# Machine-learning estimates for known or invented materials (not first-principles results)

Within ML-HSE06 + spin-orbit coupling, InAs0.5625P0.4375/Al0.9375Ga0.0625Sb on InP(001) (remark: this method failed a lab check) is found to have a valence band lineup (InAs0.5625P0.4375 measured from Al0.9375Ga0.0625Sb) of -0.59 eV. the Ge(111)–Mg2Er interface was studied in ML-DFT (r2SCAN), where its interfacial energy σ equals -0.97 J/m2. the ZnxCd1−xSe (x = 0.3125)/HgxMg1−xTe (x = 0.3125) interface on Hg0.625Zn0.375Te(001) was studied in ML-HSE06 + spin-orbit coupling (remark: this method failed a lab check), where its valence band lineup (Zn0.3125Cd0.6875Se measured from Hg0.3125Mg0.6875Te) equals -0.25 eV. PtZn8O8 (space group Fm-3m) was studied in ML-DFT (r2SCAN) (remark: without LO-TO splitting), where its highest phonon wavenumber at q = 0 (without LO–TO splitting) equals 609 cm^-1. Within ML-r²SCAN with hybrid band edges, the a-Tb0.9Ga0.1O1.5/GaN interface (remark: a learned potential made the glass; this method failed a lab check; 4f levels left out) is found to have a conduction band lineup (Tb0.9Ga0.1O1.5 measured from GaN) of 1.22 eV. SnGe2Si (space group I-42d) was studied in ML-hybrid DFT (HSE06), where its high-frequency relative permittivity equals 15.1. Within ML-DFT (r2SCAN), SiNbP3O12 (space group R3c, rhombohedral) is found to have a shear modulus μ of 53 GPa. Within ML-hybrid DFT (HSE06), BeZnPt6S8 (space group P42/mmc) is found to have an estimated VBM–CBM gap of 1.62 eV. Within ML-DFT (r2SCAN), intermetallic Sr2Gd3Sn4Pd3 (space group P4/mmm, tetragonal) is found to have a ħω_p of 2.83 eV. The (103) surface of La2CoAgN (space group P4/mmm) was studied in ML-DFT (r2SCAN), where its electron work function equals 2.72 eV. Within an ML model of a dielectric-dependent hybrid + spin-orbit coupling, PbSnO3/LaScO3 on KNbO3(001) (remark: this method failed a lab check) is found to have a valence band lineup (PbSnO3 measured from LaScO3) of 0.46 eV. Within ML-r²SCAN+rVV10, C2/m NbSb2(20-1) on I-42m Zr3GeO8(001) (remark: this method failed a lab check) is found to have a work of separation W_sep of 0.63 J/m2. Within ML-hybrid DFT (HSE06), rubidium vanadium oxide (Rb7VO6) (space group P4_2/nnm, tetragonal) is found to have an estimated VBM–CBM gap of 2.26 eV. Within ML-hybrid DFT (HSE06), Sr vacancy in SrMg2Bi2 (space group P-3m1) (remark: further charges may be stable) is found to have an ε(0/-) − Ev of 0.01 eV. Within ML-r²SCAN with HSE06's shift, a-Hf0.83B0.12Y0.05O1.92 (remark: a learned potential made the glass; this method failed a lab check) is found to have an estimated Tauc gap energy ET of 5.53 eV. Within ML-r²SCAN+rVV10, the Co(0001)/Mo2C(111) interface (remark: this method failed a lab check) is found to have a work of separation W_sep of 3.70 J/m2. Within ML-DFT (r2SCAN), strontium nickel rhodium arsenide (Sr2NiRh3As4) (space group P-4m2, tetragonal) is found to have a shear modulus μ of 36.5 GPa. intermetallic Ni3CdZn2Al12 (space group P4/mmm, tetragonal) was studied in ML-DFT (r2SCAN), where its electrical resistivity at 300 K equals 8.3 μΩ·cm. Within ML-hybrid DFT (HSE06), a substitutional Br impurity at the Se site (Br_Se) in magnesium selenide (MgSe) (space group Fm-3m, cubic) (remark: further charges may be stable) is found to have an ε(0/-) − Ev of 3.00 eV. intermetallic LaZnBe4 (space group I4_1/amd, tetragonal) was studied in ML-DFT (r2SCAN) (remark: without LO-TO splitting), where its highest phonon wavenumber at q = 0 (without LO–TO splitting) equals 602 cm^-1. Within ML-r²SCAN with HSE06 band edges, a substitutional Li impurity at the Zn site (Li_Zn) in ordered ZnTe0.5S0.5 (space group Cm, monoclinic) (remark: further charges may be stable) is found to have an ε(+/0) − Ev of 0.01 eV. Within ML-r²SCAN+U and HSE06, Au6Mo3Co2Fe3O20 (space group P-1, triclinic) is found to have a high-frequency relative permittivity of 6.08. Within ML-r²SCAN with HSE06 band edges, Hf vacancy in HfZrO4 (space group P21) (remark: further charges may be stable) is found to have an ε(+/0) − Ev of 1.06 eV. Within ML-r²SCAN with HSE06 band edges, the Si(001)–Nb3Te interface (remark: this method failed a lab check) is found to have an n-SBH of 0.40 eV. lanthanum yttrium sulfide (La4Y3S8) (space group C2/m, monoclinic) was studied in ML-r²SCAN+rVV10, where its ΔEf equals -2.44 eV per atom. Within ML-r²SCAN+rVV10, Pbcn W2C(010) on Fm-3m Li2Te(110) (remark: this method failed a lab check) is found to have a work of separation W_sep of 1.57 J/m2. Within ML-DFT (r2SCAN), amorphous Si61Ta23Ti16 oxide (remark: a learned potential made the glass) is found to have an estimated bandgap with tail states of 3.62 eV. a-Al0.36Hf0.34W0.21Te0.09 was studied in ML-DFT (r2SCAN) (remark: a learned potential made the glass), where its energy of formation from the elements equals -0.12 eV per atom. Te_i migration in titanium telluride (TiTe2) (space group R3m, rhombohedral) (path: the easiest) was studied in ML-r²SCAN+rVV10 on a learned potential's paths, where its migration barrier Em equals 0.15 eV. Within ML-DFT (r2SCAN), Tl2C2O4·H2O (space group C2/c, monoclinic) is found to have a hole effective mass mp* of 2.64 m_e. the InxGa1−xAs (x = 0.8125)/InxAl1−xAs (x = 0.8125) interface on In0.125Al0.875Sb(001) was studied in ML-HSE06 + spin-orbit coupling (remark: this method failed a lab check), where its valence band lineup (In0.8125Ga0.1875As measured from In0.8125Al0.1875As) equals 0.10 eV. Within ML-DFT (r2SCAN), a (111) slab of TiCuSiRu (space group P4/nmm, tetragonal) is found to have an electron work function of 4.47 eV.